Surrogate-model predictions

formula; method; remark; work of separation (WoS) [J/m2]
P4/mmm TiAl(101) on I4/mmm SnF4(001); ML-r²SCAN+rVV10; this method failed a lab check: work of separation; 2.3
Mo2GaC(0001) [P63/mmc] on yttrium fluoride (010) [Pnma]; ML-r²SCAN+rVV10; this method failed a lab check: work of separation; 0.6
gold(111) [Fm-3m] on Ru7B3(0001) [P63mc]; ML-r²SCAN+rVV10; -; 3.2
YNiBi(110) [F-43m] on CuScS2(11-20) [P3m1]; ML-r²SCAN+rVV10; -; 1.6
platinum silicide (011) [Pnma] on molybdenum disilicide (101) [I4/mmm]; ML-r²SCAN+rVV10; -; 2.7
YbIn(110) [Pm-3m] on Nb6C5(11-1) [C2/m]; ML-r²SCAN+rVV10; -; 2.9
P6/mmm LaGa2(0001) on Pnma SrV2O6(100); ML-r²SCAN+rVV10; this method failed a lab check: work of separation; 2.1
actinium dihydride (111) [Fm-3m] on Sr4As2O(101) [I4/mmm]; ML-r²SCAN+rVV10; this method failed a lab check: work of separation; 0.8